Machine-learning estimates, not calculations

We ran estimated r²SCAN+rVV10 on P4_2/mnm CoGa3 (001)/Fm-3m ThSe (100) and found that its work of separation is 2.23 J/m².

When Fd-3m ZnCr2O4 (100)/P4mm BaTiO3 (100) is calculated with estimated r²SCAN+rVV10, the work of separation is 2.05 J/m².

When F-43m AlP (111)A/R-3m RbDyS2 (0001) is calculated with estimated r²SCAN+rVV10, the work of separation is 0.29 J/m².

We ran estimated r²SCAN+rVV10 on Pm-3m PdCu3 (100)/Pm-3m YPt3 (100) and found that its work of separation is 4.02 J/m².

When P6/mmm ThNi2 (10-10)/Fd-3m Si (100) is calculated with estimated r²SCAN+rVV10 (remark: this method failed a lab check: work of separation), the work of separation is 4.5 J/m².

We ran estimated r²SCAN+rVV10 on Fm-3m Au (111)/I4_1/a SrAu2O4 (110) (remark: this method failed a lab check: work of separation) and found that its work of separation is 1.47 J/m².

When Cmcm ZrSi (010)/P6/mmm TiB2 (0001) is calculated with estimated r²SCAN+rVV10, the work of separation is 4.91 J/m².

When Fm-3m VN (100)/R-3m PtCoO2 (01-12) is calculated with estimated r²SCAN+rVV10, the work of separation is 1.69 J/m².

We ran estimated r²SCAN+rVV10 on R-3m SmSI (0001)/I4/mmm Sr3Ti2O7 (001) and found that its work of separation is 0.33 J/m².

When Pm-3m ScAl3 (110)/Pnnm CrB4 (100) is calculated with estimated r²SCAN+rVV10, the work of separation is 4.26 J/m².

We ran estimated r²SCAN+rVV10 on P6_3/mmc Na3Sb (0001)/R-3m Bi2Te3 (0001) and found that its work of separation is 0.48 J/m².

When Pm-3m TmAu (111)/R-3m Bi2GeTe4 (0001) is calculated with estimated r²SCAN+rVV10 (remark: this method failed a lab check: work of separation), the work of separation is 1.78 J/m².

We ran estimated r²SCAN+rVV10 on Fm-3m NaCl (110)/R-3m AgInO2 (01-12) and found that its work of separation is 0.59 J/m².

We ran estimated r²SCAN+rVV10 on I4/m Nb4N5(100) on Pm-3m LuPd(100) and found that its work of separation is 3.62 J/m².

We ran estimated r²SCAN+rVV10 on Pnma Ru2Si (001)/Cmcm YGe3 (001) and found that its work of separation is 3.12 J/m².

When P63/mmc Hf(0001) on R-3m CuAlO2(11-20) is calculated with estimated r²SCAN+rVV10 (remark: this method failed a lab check: work of separation), the work of separation is 2.32 J/m².